Task: estimate the ML-DFT (r2SCAN) result for FeHgSi3P5 in C2.
Answer: r2SCAN-calculated ε_inf 16.4

Task: estimate the ML-r2SCAN+rVV10 result for amorphous In60Zn30Mo10 oxide (remark: a learned potential made the glass).
Answer: mass density 6.54 g/cm³

Task: estimate the ML-HSE06 on a learned potential's paths result for Rh migration by the interstitial mechanism in SrRh2O4 in Pmmn (charge: 4, path: the easiest).
Answer: diffusion energy barrier 0.94 eV

Q: What does ML-DFT (r2SCAN) give for the (112) facet of Y2W3Si4 (yttrium tungsten silicide) in P21/c?
A: The vacuum work function is 3.78 eV.

Q: What does ML-hybrid DFT (HSE06) give for Be4SnSe5 (beryllium tin selenide) in I4?
A: The ion-clamped dielectric constant is 7.48.

Q: What does ML-RPBE give for the (10-14) surface of HfZr2Ge3Bi3 in R-3?
A: The hydrogen adsorption energy calculated with the RPBE functional is 0.07 eV.

Q: What does ML-r2SCAN+U give for MnMoF6 in P-1?
A: The shear modulus μ is 17.9 GPa.

Task: estimate the ML-r2SCAN+rVV10 result for Y3Sc3Al6SbAs11 in P21/c.
Answer: ΔE_f -1.03 eV per atom